# Approximate values from a learned model for real and hypothetical materials (not calculations)

At the ML-r2SCAN level, Na₁₃La₂Re₂W₃N₁₇ (Cc) shows a me* of 2.46 m_e.